film of BP (110) on Sr3Ti2O7 (001), fit 2 by ML-r2SCAN+rVV10 with HSE06 band edges → band offset VBM(BP) − VBM(Sr3Ti2O7) -0.20 eV
film of PtP2 (100) on Zn2SnO4 (001) [spinel (100)] by ML-r2SCAN+rVV10 with HSE06 band edges → band offset VBM(PtP2) − VBM(Zn2SnO4) 2.09 eV
film of ZnPdF6 (01-12) on Lu2O3 (100) by ML-r2SCAN+rVV10 with HSE06 band edges → band offset VBM(ZnPdF6) − VBM(Lu2O3) -2.05 eV
film of BiOF (001) on BiInO3 (110) by ML-r2SCAN+rVV10 with HSE06 band edges → band offset VBM(BiOF) − VBM(BiInO3) -1.12 eV
film of SrGeO3 (11-1) on Gd2O3 (110) by ML-r2SCAN+rVV10 with HSE06 band edges (remark: 4f levels left out) → band offset VBM(SrGeO3) − VBM(Gd2O3) -1.29 eV
R-3c Al6Ge5(10-11) on F-43m AlSb(110) by ML-r2SCAN+rVV10 with HSE06 band edges → band offset VBM(Al6Ge5) − VBM(AlSb) 0.37 eV
film of hexagonal BN (0001) on K2PdCl4 (201) by ML-r2SCAN+rVV10 with HSE06 band edges → band offset VBM(BN) − VBM(K2PdCl4) 0.29 eV
R-3m Ba2NF(10-14) on F-43m ZnS(110) by ML-r2SCAN+rVV10 with HSE06 band edges → band offset VBM(Ba2NF) − VBM(ZnS) 1.39 eV
film of LiF (100) on Y2SiO5 (20-1) by ML-r2SCAN+rVV10 with HSE06 band edges → band offset VBM(LiF) − VBM(Y2SiO5) -2.81 eV
film of K2S (111) on BaNiF6 (10-10) by ML-r2SCAN+rVV10 with HSE06 band edges → band offset VBM(K2S) − VBM(BaNiF6) 2.94 eV
film of Xe (100) on SrTiO3 (100) by ML-r2SCAN+rVV10 with HSE06 band edges → band offset VBM(Xe) − VBM(SrTiO3) -1.25 eV
film of MgB4 (101) on SnNb2O6 (100) by ML-r2SCAN+rVV10 with HSE06 band edges → band offset VBM(MgB4) − VBM(SnNb2O6) 2.12 eV
film of ZnSe (110) on ZnP2 (001) by ML-r2SCAN+rVV10 with HSE06 band edges → band offset VBM(ZnSe) − VBM(ZnP2) -0.35 eV
film of Li2O (111) on SnO2 (100), fit 3 by ML-r2SCAN+rVV10 with HSE06 band edges → band offset VBM(Li2O) − VBM(SnO2) 2.48 eV
film of Sr2Sn (001) on La2Pd2O5 (100) by ML-r2SCAN+rVV10 with HSE06 band edges → band offset VBM(Sr2Sn) − VBM(La2Pd2O5) 2.37 eV
film of HoN (100) on SrF2 (110) by ML-r2SCAN+rVV10 with HSE06 band edges (remark: 4f levels left out) → band offset VBM(HoN) − VBM(SrF2) 5.97 eV
P63/m Sr3GaN3(0001) on P-3m1 MgBe2N2(0001) by ML-r2SCAN+rVV10 with HSE06 band edges → band offset VBM(Sr3GaN3) − VBM(MgBe2N2) -0.31 eV
P-3m1 SnS2(0001) on I-42d CuPN2(101) by ML-r2SCAN+rVV10 with HSE06 band edges → band offset VBM(SnS2) − VBM(CuPN2) -0.70 eV
film of InGaO3 (10-10) on InN (0001)A by ML-r2SCAN+rVV10 with HSE06 band edges → band offset VBM(InGaO3) − VBM(InN) -1.43 eV
film of cubic CsPbBr3 (100) on Sb2Te3 (0001) by ML-r2SCAN+rVV10 with HSE06 band edges → band offset VBM(CsPbBr3) − VBM(Sb2Te3) 0.09 eV
film of cubic CdSe (100) on Ba2SnO4 (001) by ML-r2SCAN+rVV10 with HSE06 band edges → band offset VBM(CdSe) − VBM(Ba2SnO4) 1.25 eV
film of SiGe (110) on Ag2ZnSnS4 (001) by ML-r2SCAN+rVV10 with HSE06 band edges → band offset VBM(SiGe) − VBM(Ag2ZnSnS4) 0.54 eV
film of ZnGeO3 (0001) on SrZn2P2 (0001) by ML-r2SCAN+rVV10 with HSE06 band edges → band offset VBM(ZnGeO3) − VBM(SrZn2P2) -2.93 eV
Fm-3m CaO(100) on R-3m LaCuO2(01-12) by ML-r2SCAN+rVV10 with HSE06 band edges → band offset VBM(CaO) − VBM(LaCuO2) -0.55 eV
film of CdSnP2 (110) on GeSb2Te4 (0001) by ML-r2SCAN+rVV10 with HSE06 band edges → band offset VBM(CdSnP2) − VBM(GeSb2Te4) -0.47 eV
film of AlF3 (10-14) on Cu2ZnSnS4 (100) by ML-r2SCAN+rVV10 with HSE06 band edges → band offset VBM(AlF3) − VBM(Cu2ZnSnS4) -6.24 eV
film of SiC2N4 (100) on ScVO4 (100) by ML-r2SCAN+rVV10 with HSE06 band edges → band offset VBM(SiC2N4) − VBM(ScVO4) 1.27 eV
P63mc AlN(11-20) on I-42d MgGeP2(100) by ML-r2SCAN+rVV10 with HSE06 band edges → band offset VBM(AlN) − VBM(MgGeP2) -2.04 eV
P-3m1 MgI2(0001) on I41/a SrWO4(112) by ML-r2SCAN+rVV10 with HSE06 band edges → band offset VBM(MgI2) − VBM(SrWO4) 1.46 eV
Fm-3m MgS(100) on Fd-3m Si(111) by ML-r2SCAN+rVV10 with HSE06 band edges → band offset VBM(MgS) − VBM(Si) -2.57 eV
film of Ag2SiO3 (010) on rhombohedral BaTiO3 (11-20) by ML-r2SCAN+rVV10 with HSE06 band edges → band offset VBM(Ag2SiO3) − VBM(BaTiO3) 0.72 eV
film of BaO (100) on Li2S (110) by ML-r2SCAN+rVV10 with HSE06 band edges → band offset VBM(BaO) − VBM(Li2S) -0.04 eV